According to ML-r2SCAN+rVV10 shifted to the HSE06 gap, RbYAgSe2Cl7 (C2/m, #12) has a birefringence at long wavelengths of 0.21.
At the ML-HSE06, on the structure from r2SCAN, of the electrons alone, at long wavelengths level, KRuO3 (P6_3/mmc, #194) shows a refractive index of 2.7.
According to ML-DFT-r2SCAN, OsO(PO4) (C2/c, #15) has a vibrational free energy (100 K) of 89 meV/atom.
At the ML-DFT-r2SCAN level, SrCuIn2Ge (I4mm, #107) shows a sunlight absorbed by an opaque piece of 42 %.